Values estimated by a neural network (not simulated directly)

ML-r²SCAN gives Ta2Mn2ZnFe3Co4 (space group Amm2) a B$_{0}$ of 177 GPa.